Machine-learning estimates, not calculations

Task: estimate the estimated r2SCAN+rVV10 result for cubic ScAl3 (110) on top of cubic Ta (110).
Answer: work of separation W_sep 3.53 J/m^2

Task: estimate the estimated r2SCAN+rVV10 result for orthorhombic HfGe2 (001) on top of cubic PdCu3 (110).
Answer: work of separation W_sep 2.93 J/m^2

Q: What does estimated r2SCAN+rVV10 give for cubic PrMg (100) on top of orthorhombic GeSe (100) (remark: this method failed a lab check: work of separation)?
A: The work of separation W_sep is 2.18 J/m^2.

Task: estimate the estimated r2SCAN+rVV10 result for hexagonal NbN (10-10) on top of orthorhombic MoO3 (100) (remark: this method failed a lab check: work of separation).
Answer: work of separation W_sep 0.37 J/m^2